Surrogate-model predictions

P63/mmc Sm(0001) on Pm-3n Mo3Si(111) | ML-estimated r2SCAN+rVV10 | ideal work of separation (W_sep) 3.7 J/m^2
P42/mnm MoO2(100) on Fd-3m Ge(100) | ML-estimated r2SCAN+rVV10 (remark: this method failed a lab check: work of separation) | ideal work of separation (W_sep) 1.17 J/m^2
B2 HoMg (100) deposited on grossite CaAl₄O₇ (111̄) | ML-estimated r2SCAN+rVV10 (remark: this method failed a lab check: work of separation) | ideal work of separation (W_sep) 2.81 J/m^2
fcc Pt (110) deposited on cubic FeSi (110) | ML-estimated r2SCAN+rVV10 (remark: this method failed a lab check: work of separation) | ideal work of separation (W_sep) 4.43 J/m^2
Pna21 MgSiN2(100) on C2/m HgCdO2(100) | ML-estimated r2SCAN+rVV10 | ideal work of separation (W_sep) 1.61 J/m^2
cubic LaAlO₃ (110) deposited on cubic Li₂Se (110) | ML-estimated r2SCAN+rVV10 | ideal work of separation (W_sep) 0.77 J/m^2
monoclinic TiO (201̄) deposited on tetragonal CuAlS₂ (110) | ML-estimated r2SCAN+rVV10 (remark: this method failed a lab check: work of separation) | ideal work of separation (W_sep) 1.28 J/m^2
B2 HoRh (111) deposited on CsCl-type YbPd (111) | ML-estimated r2SCAN+rVV10 | ideal work of separation (W_sep) 3.36 J/m^2
F-43m SiC(111)B on P63/mmc GaS(0001) | ML-estimated r2SCAN+rVV10 | ideal work of separation (W_sep) 0.48 J/m^2
Re(0001) on CaWO4(112) (scheelite structure) | ML-estimated r2SCAN+rVV10 (remark: this method failed a lab check: a work of adhesion's change between two substrates) | separation work 0.93 J/m^2
cubic ZrO₂ (111) deposited on rhombohedral GaF₃ (112̄0) | ML-estimated r2SCAN+rVV10 | ideal work of separation (W_sep) 1.24 J/m^2
WC-type MoP (101̄0) deposited on marcasite-type NiSb₂ (010) | ML-estimated r2SCAN+rVV10 | ideal work of separation (W_sep) 1.21 J/m^2